| formula | symmetry | case | functional | formation energy [eV] |
|---|---|---|---|---|
| Bi4Te2SeS3 | P2/m | neutral Bi vacancy, Bi-rich | ML-r2SCAN+rVV10 | 2.35 |
| RuAl<sub>2</sub> | Pmmn | Vac<sub>Ru</sub><sup>0</sup>, Ru-rich | ML-r2SCAN meta-GGA | 3.25 |
| CuU<sub>2</sub>N<sub>3</sub> | Immm | Vac<sub>N</sub><sup>0</sup>, N-rich | ML-r2SCAN meta-GGA | 2.62 |
| Y<sub>16</sub>Rh<sub>15</sub>In | Fm-3m | Vac<sub>Rh</sub><sup>0</sup>, Rh-rich | ML-r2SCAN meta-GGA | 1.05 |
| NiB<sub>8</sub> | P-1 | Vac<sub>Ni</sub><sup>0</sup>, Ni-rich | ML-r2SCAN meta-GGA | 1.71 |
| YbAuAl | Pnma | Vac<sub>Al</sub><sup>0</sup>, Al-rich | ML-r2SCAN meta-GGA | 1.59 |
| LaAg<sub>2</sub>SbSe<sub>4</sub> | Imma | Vac<sub>Se</sub><sup>0</sup>, Se-rich | ML-r2SCAN+rVV10 | 1.88 |
| Cs2B2S3O13 | P21/c | neutral O vacancy, O-rich | ML-r2SCAN meta-GGA | 2.53 |
| Y9Co4Al3 | P4/mmm | neutral Y vacancy, Y-rich | ML-r2SCAN meta-GGA | 1.38 |
| YLaO<sub>3</sub> | P2<sub>1</sub>/m | Vac<sub>Y</sub><sup>0</sup>, Y-rich | ML-r2SCAN+U | 13.00 |
| ZrCo<sub>12</sub>B<sub>6</sub> | R-3m | Vac<sub>B</sub><sup>0</sup>, B-rich | ML-r2SCAN meta-GGA | 1.73 |
| CsCo<sub>7</sub>Ir<sub>12</sub>O<sub>38</sub> | R3 | Vac<sub>O</sub><sup>0</sup>, O-rich | ML-r2SCAN meta-GGA | 1.36 |
| Ba<sub>3</sub>Sr<sub>2</sub>Cu<sub>20</sub>O<sub>30</sub> | P4/mmm | Vac<sub>O</sub><sup>0</sup>, O-rich | ML-r2SCAN meta-GGA | 0.51 |
| CuTh<sub>4</sub>N<sub>3</sub> | R-3m | Vac<sub>N</sub><sup>0</sup>, N-rich | ML-r2SCAN meta-GGA | 3.88 |
| La<sub>2</sub>Ni<sub>2</sub>O<sub>5</sub> | P4<sub>2</sub>/m | Vac<sub>O</sub><sup>0</sup>, O-rich | ML-r2SCAN+U | 4.25 |
| Mn<sub>3</sub>Nb<sub>9</sub>Si | P6<sub>3</sub>/mmc | Vac<sub>Nb</sub><sup>0</sup>, Nb-rich | ML-r2SCAN meta-GGA | 2.47 |
| WSrPt | Pnma | neutral Sr vacancy, Sr-rich | ML-r2SCAN meta-GGA | 2.09 |
| CaIr<sub>4</sub>Mg<sub>6</sub> | Fmm2 | Vac<sub>Ca</sub><sup>0</sup>, Ca-rich | ML-r2SCAN meta-GGA | 3.13 |
| IrAsTe | P2<sub>1</sub>3 | Vac<sub>Te</sub><sup>0</sup>, Te-rich | ML-r2SCAN+rVV10 | 4.46 |
| RbBa2BiI2 | P-3m1 | neutral I vacancy, I-rich | ML-r2SCAN+rVV10 | 3.81 |
| Sr2HfIrO6 | I4/m | neutral Hf vacancy, Hf-rich | ML-r2SCAN meta-GGA | 9.90 |
| TlBiP<sub>2</sub>S<sub>7</sub> | P2<sub>1</sub>/c | Vac<sub>S</sub><sup>0</sup>, S-rich | ML-r2SCAN+rVV10 | 1.05 |
| Ni<sub>2</sub>FeO<sub>3</sub> | Immm | Vac<sub>Fe</sub><sup>0</sup>, Fe-rich | ML-r2SCAN meta-GGA | 0.94 |
| BaCaMg<sub>10</sub>O<sub>12</sub> | C2/m | Vac<sub>Ca</sub><sup>0</sup>, Ca-rich | ML-r2SCAN meta-GGA | 8.39 |